Estimated by a model fitted to DFT

When Pm-3m Ti3AlC(100) on Cmc21 Si2N2O(010) is calculated with ML-predicted r2SCAN+rVV10 (remark: this method failed a lab check: work of separation), the work of separation is 2.47 J m⁻². When ZnIn2Te4(100) covered by Ir2P(100) is calculated with ML-predicted r2SCAN+rVV10 (remark: this method failed a lab check: work of separation), the work of separation is 1.93 J m⁻². When B-terminated MoB2(0001) with a K(110) overlayer is calculated with ML-predicted r2SCAN+rVV10 (remark: this method has passed no lab check, and failed one on pairs that react), the work of separation is 1.67 J m⁻². When Im-3m W(111) on I4/mmm Ca4As2O(001) is calculated with ML-predicted r2SCAN+rVV10 (remark: this method failed a lab check: work of separation), the work of separation is 1.62 J m⁻². We ran ML-predicted r2SCAN+rVV10 on SrF2(110) covered by Zn(0001) (remark: this method failed a lab check: work of separation) and found that its work of separation is 0.37 J m⁻². When CaMoO4(112) with a La(001) overlayer is calculated with ML-predicted r2SCAN+rVV10 (remark: this method failed a lab check: a work of adhesion's change between two substrates), the work of separation is 1.7 J m⁻². When SnS2(0001) covered by InF3(0001) is calculated with ML-predicted r2SCAN+rVV10, the work of separation is 0.23 J m⁻². When SrCl2(111) covered by SeO2(100) is calculated with ML-predicted r2SCAN+rVV10, the work of separation is 0.36 J m⁻².